Estimated by a model fitted to DFT

{"formula": "bulk 2H-MoS2", "case": "Ba on Mo's site next to Sc on Mo's site", "xc": "surrogate HSE06", "remark": "shallow levels aren't counted", "transition level below conduction band (-1/-2) [eV]": 0.62}
{"formula": "baddeleyite-type HfO2", "case": "Nb substituting for Hf paired with the Nb-on-Hf substitution at nearest-neighbour distance", "xc": "ML-HSE06", "remark": "shallow levels aren't counted", "0/-1 transition level relative to the CBM (downward) [eV]": 1.24}
{"formula": "zinc-blende BAs", "case": "Cl replacing an As atom paired with an extra, interstitial Na atom", "xc": "ML-HSE06", "remark": "shallow levels aren't counted", "+2/+1 charge-state transition energy above the VBM [eV]": 0.52}
{"formula": "Ga2O3", "case": "interstitial Au atoms in charge state +3, β-phase", "xc": "ML-HSE06", "migration energy [eV]": 1.15}
{"formula": "zinc-blende InP", "case": "Be substituting for In paired with Ga replacing a P atom", "xc": "ML-estimated HSE06", "remark": "shallow levels aren't counted", "+1/0 ionization level above the VBM [eV]": 0.46}
{"formula": "GaP", "sg": "F-43m", "case": "migration of interstitial Sb, zinc-blende, charge +1", "xc": "estimated HSE06", "migration enthalpy [eV]": 0.9}
{"formula": "bixbyite Y2O3", "case": "Ni on Y's site next to Si on Y's site", "xc": "estimated HSE06", "neutral-state association energy [eV]": 4.2}
{"formula": "diamond-cubic Ge", "case": "Ga in place of one Ge atom next to an extra, interstitial Ni atom", "xc": "ML-estimated HSE06", "remark": "shallow levels aren't counted", "transition level above valence band (0/-1) [eV]": 0.28}